TiBi₃RhO₈ [P312]
functional: ML-r2SCANh
remark: without LO-TO splitting
maximum zone-center phonon frequency (no LO-TO splitting): 699 cm⁻¹

amorphous SiO2/HfO2 with an oxide layer of 50% Ge and 50% Pm
functional: ML-r2SCAN meta-GGA
remark: a learned potential made the glass; this method failed a lab check; the HfO2 is largely crystalline
threshold voltage shift: -0.292 V

VSe₂/monolayer MoSe₂ contact
functional: ML-r2SCAN+rVV10 with HSE06 band edges
remark: this method failed a lab check
φBn: 1.28 eV

AlAs0.75Sb0.25/Al0.1875Ga0.8125As on AlAs(001)
functional: ML-HSE06 + SOC
remark: this method failed a lab check
CBO (Al₀.₁₈₇₅Ga₀.₈₁₂₅As − AlAs₀.₇₅Sb₀.₂₅): 0.07 eV

YInO₃(112̄0) (P6₃cm) on a BaMg₂Bi₂(101̄1) (P3̄m1) substrate
functional: ML-r2SCAN+rVV10 with HSE06 band edges
VBO (YInO₃ − BaMg₂Bi₂): -3.67 eV

Pt₄CrZn₃ [I4/mmm]
functional: ML-r2SCAN meta-GGA
ΔEf: -0.56 eV atom⁻¹

(100) K₃SnS₃ surface [C2/m]
functional: ML-r2SCAN meta-GGA
surface energy γ: 0.25 J/m^2

AlGaN₂(101̄0) contacted by CuGa₂
functional: ML-r2SCAN meta-GGA
γ_int: 1.28 J/m^2